Estimates, from a fitted model

For each compound: ML-estimated θ_D [K]; ML-estimated modulus of elasticity [GPa]; ML-estimated formation energy [eV/atom]; ML-estimated coefficient of thermal conductivity [W/(m K)]; ML-estimated bulk modulus [GPa]
Hg2O7Ta2 = 317 170 -2.11 1.35 172
Ni2Cr3Sb3 (P-6m2) = 298 130 -0.17 5.4 99
NaAl$_{0.98}$Ga$_{0.02}$Ge = 277 52 -0.28 2.93 38.4
Ge$_{1.56}$Bi$_{0.44}$Pd = 232 100 -0.32 14.2 107
Mn$_{0.7}$Se$_{0.3}$P$_{0.968}$ = 421 160 -0.50 4.44 81
CeGa2Ir3 = 310 220 -0.70 14.0 186
Sr$_8$Ga$_{11.86}$Si$_{27}$Ge$_{7.14}$ = 346 100 -0.26 10.3 72
Pt$_{0.47}$Ag$_{0.53}$ = 263 170 -0.02 130 183
CoCuSe$_2$ = 251 72 -0.33 5.5 78
TiPdSi = 477 240 -0.86 7.3 175
SrNaB$_5$O$_9$ = 458 67 -2.77 2.43 44.3
SrCu$_3$Os$_4$O$_{12}$ = 436 200 -1.23 6.5 233
W3Ge6.54Ga0.46 = 438 290 -0.01 12.8 174
YCoPSe = 343 140 -1.31 8.3 94
Ir$_{0.06}$Pt$_{0.94}$ = 232 170 0.06 45.6 287
Na$_5$H$_{13}$Ru$_2$C$_4$O$_{16}$ = 350 36 -1.28 1.29 29.9
Hf$_{0.2}$Zr$_{0.8}$ = 249 100 -0.06 19.2 93
Ba$_2$O (Pn-3m) = 123 16 -1.88 5.5 16.2
AuSi = 233 110 -0.05 34.0 113
Tb$_3$Mg$_{0.2}$Zn$_{0.3}$SiS$_7$ = 305 90 -1.86 1.10 74
TmMoO$_4$F = 340 100 -2.97 2.53 87
Ni2AuB = 307 160 -0.14 37.2 203
Mn$_{0.89}$Mo$_{0.11}$P$_2$ (P6/mmm) = 712 310 -0.46 8.8 153
CaMg$_2$P$_2$ = 470 100 -1.12 6.7 58